Crystal & Symmetry & Functional & Bulk modulus [GPa] \\
\hline
triclinic PtGaV2O6 & P1 & ML-r2SCAN+U & 216 \\
orthorhombic TiPt2Zn2Ga & Pmc2_1 & ML-r2SCAN & 158 \\
tetragonal Al2SeS4 & I4/m & ML-r2SCAN & 26.7 \\
Mg5AlB3Ru3 & P1 & ML-r2SCAN & 110 \\
monoclinic ThFeGe2 & P2_1/m & ML-r2SCAN & 105 \\
orthorhombic PaReCo & Imma & ML-r2SCAN & 206 \\
triclinic K2Cu3(SeO3)4 & P-1 & ML-r2SCAN & 31.6 \\
Bi6S2Te4Se3 & P-3m1 & ML-r2SCAN+D4 & 28.7 \\
triclinic SrCa3HfSi2Se7S2 & P-1 & ML-r2SCAN & 41.0 \\
tetragonal CsRu2Si2 & I4/mmm & ML-r2SCAN & 44.0 \\
Ba2Pt4CuGe3 & P-4m2 & ML-r2SCAN & 100 \\
cubic SiSbPbF9 & Fm-3m & ML-r2SCAN & 61 \\